Surrogate-model predictions

| formula | method | remark | work of separation [J m-2] |
|---|---|---|---|
| rhombohedral RbLaO₂(0001)/rhombohedral CdCl₂(0001) interface | ML-r2SCAN+rVV10 | - | 0.2 |
| hexagonal WN(101̄0)/monoclinic ZrSe₃(101) interface | ML-r2SCAN+rVV10 | this method failed a lab check: work of separation | 0.5 |
| tetragonal MgSiAs₂(001)/tetragonal PrOCl(001) interface | ML-r2SCAN+rVV10 | - | 0.4 |
| cubic PdAs₂(111)/trigonal BaMg₂Bi₂(0001) interface | ML-r2SCAN+rVV10 | this method failed a lab check: work of separation | 1.4 |
| cubic Ta(110)/cubic LiTl(100) interface | ML-r2SCAN+rVV10 | - | 2.3 |
| cubic Mo₃Ge(111)/hexagonal Zr(0001) interface | ML-r2SCAN+rVV10 | - | 4.4 |
| orthorhombic NiB(010)/trigonal Ti₂O(0001) interface | ML-r2SCAN+rVV10 | - | 4.6 |
| I-42m V3S(110) on Pm-3m Ba3SnO(111) | ML-r2SCAN+rVV10 | - | 1.7 |
| orthorhombic Ta₅B₆(010)/HfO₂(100) (Pca2₁) interface | ML-r2SCAN+rVV10 | this method failed a lab check: work of separation | 1.7 |
| Fm-3m TaC(100) on Pm-3m Sr3SnO(100) | ML-r2SCAN+rVV10 | - | 1.4 |
| V(110) on CoSi2(110) (fluorite structure) | ML-r2SCAN+rVV10 | this method has passed no lab check, and failed one on pairs that react | 4.6 |
| Im-3m Cs(110) on Fm-3m GeTe(110) | ML-r2SCAN+rVV10 | this method failed a lab check: work of separation | 0.7 |
| cubic Co₂FeAl(110)/tetragonal MnPd(110) interface | ML-r2SCAN+rVV10 | - | 3.8 |
| cubic LaNi₂(110)/orthorhombic SrH₂(100) interface | ML-r2SCAN+rVV10 | this method failed a lab check: work of separation | 1.6 |
| hexagonal PtSn(101̄1)/tetragonal NbRu(111) interface | ML-r2SCAN+rVV10 | - | 3.8 |
| tetragonal FePt(001)/tetragonal ZnGeP₂(100) interface | ML-r2SCAN+rVV10 | this method failed a lab check: work of separation | 2.7 |
| cubic Mo₃Ge(100)/tetragonal TaO₂(110) interface | ML-r2SCAN+rVV10 | - | 2.4 |
| cubic Pt(111)/cubic Na₂S(111) interface | ML-r2SCAN+rVV10 | this method failed a lab check: work of separation | 0.8 |
| tetragonal Hf₂Si(001)/orthorhombic Ca₃AsN(100) interface | ML-r2SCAN+rVV10 | this method failed a lab check: work of separation | 1.2 |
| Pnma PtSi(100) on P63/mmc SrIn2P2(0001) | ML-r2SCAN+rVV10 | this method failed a lab check: work of separation | 2.3 |
| tetragonal TiH₂(112)/cubic ZrN(100) interface | ML-r2SCAN+rVV10 | - | 1.8 |
| tetragonal In(001)/monoclinic Pd₅B₂(201) interface | ML-r2SCAN+rVV10 | - | 2.8 |
| hexagonal YCu₅(101̄0)/orthorhombic WTe₂(001) interface | ML-r2SCAN+rVV10 | - | 1.3 |
| orthorhombic SrCaSi(101)/orthorhombic ZnCl₂(110) interface | ML-r2SCAN+rVV10 | - | 1.4 |